Estimated by a model fitted to DFT

* tetragonal Hf5Te4(110) with a tetragonal BaNb7O9(001) overlayer: surrogate r2SCAN+rVV10 work of separation per unit area 0.92 J/m^2
* rhombohedral Sr2NBr(0001) with a hexagonal MoSe2(0001) overlayer: surrogate r2SCAN+rVV10 work of separation per unit area 0.18 J/m^2
* α-Al(100) with a cubic Ba3SnO(110) overlayer: surrogate r2SCAN+rVV10 work of separation per unit area 0.91 J/m^2
* Al(111)/C40-structured TaSi2(10−11): surrogate r2SCAN+rVV10 (remark: this method has passed no lab check, and failed one on pairs that react) interface separation energy 2.55 J/m^2
* body-centered cubic Ra(110) with a hexagonal ZrB2(10-11) overlayer: surrogate r2SCAN+rVV10 work of separation per unit area 1.58 J/m^2
* monoclinic Nb2O5(001) with a trigonal Ag2F(01-11) overlayer: surrogate r2SCAN+rVV10 (remark: this method failed a lab check: work of separation) work of separation per unit area 1.26 J/m^2
* cubic Cs2PtCl6(111) with a cubic PbSe(111) overlayer: surrogate r2SCAN+rVV10 work of separation per unit area 0.25 J/m^2
* tetragonal NbAs(001) with a hexagonal AuSn(10-11) overlayer: surrogate r2SCAN+rVV10 work of separation per unit area 2.97 J/m^2
* W(110) on CaSnO3(001) (orthorhombic perovskite structure): surrogate r2SCAN+rVV10 (remark: this method failed a lab check: a work of adhesion's change between two substrates) interface separation energy 3.23 J/m^2
* cubic Ir(111) with a hexagonal Nb2AlC(0001) overlayer: surrogate r2SCAN+rVV10 work of separation per unit area 6.28 J/m^2
* cubic Laves phase YRh2(110) with a hexagonal MnBi(10-10) overlayer: surrogate r2SCAN+rVV10 work of separation per unit area 2.51 J/m^2
* NaCl-type KH(100) with an orthorhombic Sb2S3(101) overlayer: surrogate r2SCAN+rVV10 work of separation per unit area 0.38 J/m^2
* rhombohedral Ag3AsSe3(11-20) with an orthorhombic MoO3(100) overlayer: surrogate r2SCAN+rVV10 work of separation per unit area 0.32 J/m^2
* Pm-3m MgPd(111) on I4/m Hf5Te4(100): surrogate r2SCAN+rVV10 work of separation per unit area 1.67 J/m^2
* cubic KBr(110) with a tetragonal Hf3Si2(111) overlayer: surrogate r2SCAN+rVV10 (remark: this method failed a lab check: work of separation) work of separation per unit area 0.6 J/m^2
* orthorhombic LaFeO3(100) with an orthorhombic Sr2Ta2O7(010) overlayer: surrogate r2SCAN+rVV10 work of separation per unit area 1.2 J/m^2
* tetragonal BaCu2O2(001) with a tetragonal Ba2OTe(001) overlayer: surrogate r2SCAN+rVV10 work of separation per unit area 0.7 J/m^2
* tetragonal AlInAs2(112) [zincblende (110)] with a monoclinic TaSe3(001) overlayer: surrogate r2SCAN+rVV10 (remark: this method failed a lab check: work of separation) work of separation per unit area 0.43 J/m^2
* cubic Laves phase ScNi2(111) with a rhombohedral Sb(0001) overlayer: surrogate r2SCAN+rVV10 work of separation per unit area 1.84 J/m^2
* antifluorite K2Te(110) with a CsCl-type PrMg(110) overlayer: surrogate r2SCAN+rVV10 (remark: this method failed a lab check: work of separation) work of separation per unit area 0.61 J/m^2
* I-42d AgGaSe2(101) on P42/mnm FeGa3(101): surrogate r2SCAN+rVV10 work of separation per unit area 1.45 J/m^2
* NaCl-type TbAs(100) with a monoclinic MoO2(010) overlayer: surrogate r2SCAN+rVV10 work of separation per unit area 1.23 J/m^2
* orthorhombic V3B4(001) with a hexagonal TiB2(10-12) overlayer: surrogate r2SCAN+rVV10 work of separation per unit area 5.48 J/m^2
* rhombohedral PdCoO2(01-15) with a tetragonal MoO2(001) overlayer: surrogate r2SCAN+rVV10 work of separation per unit area 2.02 J/m^2
* R-3c GaF3(10-14) on P42/mnm Bi2MgO6(110): surrogate r2SCAN+rVV10 work of separation per unit area 1.53 J/m^2
* orthorhombic ZrPtGe(101) with a hexagonal Zn(10-10) overlayer: surrogate r2SCAN+rVV10 work of separation per unit area 2.34 J/m^2
* β-MoTe2(001) with a rhombohedral Y2C(0001) overlayer: surrogate r2SCAN+rVV10 work of separation per unit area 2.28 J/m^2
* tetragonal Si3Ge(210) [diamond structure (310)] with a cubic ZrIr3(100) overlayer: surrogate r2SCAN+rVV10 (remark: this method failed a lab check: work of separation) work of separation per unit area 4.96 J/m^2
* hexagonal CdS(11-20) with a cubic PbSe(100) overlayer: surrogate r2SCAN+rVV10 work of separation per unit area 0.41 J/m^2
* tetragonal Ni3P(110) with a D0a Cu3Al(001) overlayer: surrogate r2SCAN+rVV10 work of separation per unit area 2.83 J/m^2
* SiC(110) [F-43m] with a rhombohedral perovskite PrAlO3(10-14) overlayer: surrogate r2SCAN+rVV10 work of separation per unit area 2.86 J/m^2
* trigonal SrGeTeO6(0001) with a cubic Cu3Au(111) overlayer: surrogate r2SCAN+rVV10 (remark: this method failed a lab check: work of separation) work of separation per unit area 0.48 J/m^2